Approximate values from a learned model for materials that may not exist

Calculations on Ge2 Hf3 Rh4 Si2 in Immm with ML-r2SCAN meta-GGA yield a plasma energy ħω_p of 3.11 eV. Calculations on Ca2 Ga1 Ge3 Ir2 in Cm with ML-r2SCAN meta-GGA yield a plasma energy ħω_p of 4.35 eV. With ML-r2SCAN meta-GGA, we obtain for B2 Lu1 Os2 in Fddd a plasma energy ħω_p of 2.80 eV. With ML-r2SCAN meta-GGA, we obtain for Pd7 Zn1 in Fm-3m a plasma energy ħω_p of 5.93 eV. Calculations on Al8VAg12Ir5Pd6 in R-3m with ML-r2SCAN meta-GGA yield a plasma energy ħω_p of 3.65 eV. With ML-r2SCAN meta-GGA, we obtain for Nb2Pd5Zr in Cm a plasma energy ħω_p of 3.36 eV. Calculations on Ir16 Si9 in Fm-3m with ML-r2SCAN meta-GGA yield a plasma energy ħω_p of 3.65 eV. Calculations on Mg4 Pt15 Rh1 in P4/mmm with ML-r2SCAN meta-GGA yield a plasma energy ħω_p of 4.48 eV. With ML-r2SCAN meta-GGA, we obtain for Ir4 Se1 in Fdd2 a plasma energy ħω_p of 2.88 eV. With ML-r2SCAN meta-GGA, we obtain for Al3 Cu1 Y3 in C2/m a plasma energy ħω_p of 2.41 eV. Calculations on Ir2PdAl3 in Pmc21 with ML-r2SCAN meta-GGA yield a plasma energy ħω_p of 4.10 eV. Calculations on Cu6 In1 Zn2 in Amm2 with ML-r2SCAN meta-GGA yield a plasma energy ħω_p of 7.43 eV. Calculations on Ir1 Pd2 Sr8 in P-6 with ML-r2SCAN meta-GGA yield a plasma energy ħω_p of 1.87 eV. With ML-r2SCAN meta-GGA, we obtain for Ga1 Hf1 In2 Pd1 Sr1 in C2/m a plasma energy ħω_p of 3.15 eV. With ML-r2SCAN meta-GGA, we obtain for PtRhIrS4 in Imma a plasma energy ħω_p of 2.69 eV. Calculations on Mg5 Ni1 Zn4 in P4/mmm with ML-r2SCAN meta-GGA yield a plasma energy ħω_p of 7.16 eV.